Machine-learning estimates, not calculations

With surrogate r²SCAN+rVV10, we obtain for Fm-3m Ir(110) on P21/c Ca3WO6(010) (remark: this method failed a lab check: work of separation) a work per unit area to separate the interface into two free surfaces of 2 J m-2. Calculations on a film of rhombohedral Ga2O3(01-12) on orthorhombic FeSe2(010) with surrogate r²SCAN+rVV10 yield a work per unit area to separate the interface into two free surfaces of 1 J m-2. With surrogate r²SCAN+rVV10, we obtain for I4mm BaSrTi2O6(110) [perovskite (100)] on Fddd RuAl2(001) a work per unit area to separate the interface into two free surfaces of 1.6 J m-2. With surrogate r²SCAN+rVV10, we obtain for Fm-3m Co2FeAl(110) on R-3m KHoS2(10-14) (remark: this method failed a lab check: work of separation) a work per unit area to separate the interface into two free surfaces of 1.3 J m-2. With surrogate r²SCAN+rVV10, we obtain for a film of fcc Au(111) on cubic ScNiBi(110) (remark: this method failed a lab check: work of separation) a work per unit area to separate the interface into two free surfaces of 2 J m-2. Calculations on a film of cubic ScAl3(110) on cubic Cs2TeCl6(110) with surrogate r²SCAN+rVV10 (remark: this method failed a lab check: work of separation) yield a work per unit area to separate the interface into two free surfaces of 1 J m-2. With surrogate r²SCAN+rVV10, we obtain for a film of hexagonal ScB2(0001) on cubic ZrRh3(111) a work per unit area to separate the interface into two free surfaces of 5.6 J m-2. Calculations on a film of hexagonal Nb2AlC(0001) on hexagonal AlN(0001)A with surrogate r²SCAN+rVV10 (remark: this method failed a lab check: work of separation) yield a work per unit area to separate the interface into two free surfaces of 4.4 J m-2.